# Properties predicted by machine learning

InAgGeP₂Se₈ (R3) | ML-r²SCAN+rVV10 and r²SCAN | abs(d_h) 2.48 pC/N
ScBe₄In₃Te₃Se₇ (R3m) | ML-r²SCAN+rVV10 and r²SCAN | abs(d_h) 2.41 pC/N
Na₃Cd₄VS₈ (Cc) | ML-DFT-r2SCAN | abs(d_h) 2.37 pC/N
ZnRh2HfO6 (R3) | ML-DFT-r2SCAN | abs(d_h) 4.39 pC/N
Sr₃Al₃SbSi₂O₁₄ (P321) | ML-r²SCAN+U and HSE06 | abs(d_h) 0.01 pC/N
AgLiGa₂Te₂Se₂ (C2) | ML-r²SCAN+rVV10 and r²SCAN | abs(d_h) 0.27 pC/N
Hf₂VRh₄Sb₄ (I4̄2m) | ML-DFT-r2SCAN | abs(d_h) 0.13 pC/N
Na2GaAlO4 (I-4) | ML-DFT-r2SCAN | abs(d_h) 0.00 pC/N
Cu₂MgSiTe₂Sn₂ (C2) | ML-DFT-r2SCAN | abs(d_h) 0.68 pC/N
Tl3Cu3Ta2Te8 (C2) | ML-r²SCAN+rVV10 and r²SCAN | abs(d_h) 1.30 pC/N
Dy3GaS6 (Cmc21) | ML-DFT-r2SCAN | abs(d_h) 0.82 pC/N
GaB₂₆As₂₇ (C2) | ML-r²SCAN+rVV10 and r²SCAN | abs(d_h) 0.03 pC/N
Be₂Al₆Se₃S₈ (I4₁md) | ML-r²SCAN+rVV10 and r²SCAN | abs(d_h) 0.63 pC/N
mercury thiogallate (I4̄) | ML-DFT-r2SCAN | abs(d_h) 0.00 pC/N
CaCdSn₂P₄ (I4̄) | ML-r²SCAN+rVV10 and r²SCAN | abs(d_h) 0.00 pC/N
BaCaBeBi₂ (Cmc2₁) | ML-r²SCAN+rVV10 and r²SCAN | abs(d_h) 3.73 pC/N